ML-r2SCAN gives triclinic LiPoO2Br (P-1) (remark: without LO-TO splitting) a maximum zone-center phonon frequency (no LO-TO splitting) of 661 cm^-1.
ML-r2SCAN predicts that rhombohedral barium calcium vanadium oxide BaCa2V2O8 (R-3) (remark: without LO-TO splitting) has a maximum zone-center phonon frequency (no LO-TO splitting) of 902 cm^-1.
ML-r2SCAN predicts that Ti3Cd8HgN6O6 (P21/c) (remark: without LO-TO splitting) has a maximum zone-center phonon frequency (no LO-TO splitting) of 816 cm^-1.
ML-r2SCAN+rVV10 predicts that orthorhombic AlOCl (Pmmn) (remark: without LO-TO splitting) has a maximum zone-center phonon frequency (no LO-TO splitting) of 774 cm^-1.
ML-r2SCAN gives orthorhombic scandium titanium oxide Sc2TiO5 (Amm2) (remark: without LO-TO splitting) a maximum zone-center phonon frequency (no LO-TO splitting) of 759 cm^-1.
ML-r2SCAN+rVV10 predicts that tetragonal Sr5Te4S (I4/mmm) (remark: without LO-TO splitting) has a maximum zone-center phonon frequency (no LO-TO splitting) of 199 cm^-1.
ML-r2SCAN predicts that tetragonal Sr3Cu2Fe2O5Se2 (I4/mmm) (remark: without LO-TO splitting) has a maximum zone-center phonon frequency (no LO-TO splitting) of 688 cm^-1.
ML-r2SCAN predicts that tetragonal Zn5SCl4 (I41/a) (remark: without LO-TO splitting) has a maximum zone-center phonon frequency (no LO-TO splitting) of 367 cm^-1.
ML-r2SCAN predicts that monoclinic ZnSnSiO5 (C2/c) (remark: without LO-TO splitting) has a maximum zone-center phonon frequency (no LO-TO splitting) of 990 cm^-1.
ML-r2SCAN predicts that CdSnIrO6 (P312) (remark: without LO-TO splitting) has a maximum zone-center phonon frequency (no LO-TO splitting) of 695 cm^-1.
ML-r2SCAN predicts that orthorhombic SrSn2HgPo (Cmmm) (remark: without LO-TO splitting) has a maximum zone-center phonon frequency (no LO-TO splitting) of 143 cm^-1.
ML-r2SCAN gives Tl2Bi4Se9 (P4/m) (remark: without LO-TO splitting) a maximum zone-center phonon frequency (no LO-TO splitting) of 192 cm^-1.